Estimated by a model fitted to DFT

antifluorite Ir$_2$P (111) with a cubic MgAu (111) overlayer; ML-estimated r²SCAN+rVV10; interfacial work of separation: 2.52 J/m²
cubic Mo$_3$Ge (111) with a β-W (100) overlayer; ML-estimated r²SCAN+rVV10; interfacial work of separation: 5.52 J/m²
B1 KI (110) with an orthorhombic Co$_2$Si (100) overlayer; ML-estimated r²SCAN+rVV10 (remark: this method failed a lab check: work of separation); interfacial work of separation: 0.85 J/m²
cubic C (110) with a cubic HfRu (110) overlayer; ML-estimated r²SCAN+rVV10 (remark: this method failed a lab check: work of separation); interfacial work of separation: 4.9 J/m²
tetragonal CoGa$_3$ (111) with a trigonal Ti$_3$O (0001) overlayer; ML-estimated r²SCAN+rVV10; interfacial work of separation: 3.78 J/m²
orthorhombic SrZrO3(010) deposited on rhombohedral LiCoO2(10-14); ML-estimated r²SCAN+rVV10; interfacial work of separation: 2.07 J/m²
trigonal CaMg$_2$Bi$_2$ (10$\bar{1}$1) with an α-Al (111) overlayer; ML-estimated r²SCAN+rVV10 (remark: this method failed a lab check: work of separation); interfacial work of separation: 0.66 J/m²
cubic ZrOS (100) with a WC-type MoP (10$\bar{1}$0) overlayer; ML-estimated r²SCAN+rVV10 (remark: this method failed a lab check: work of separation); interfacial work of separation: 1.26 J/m²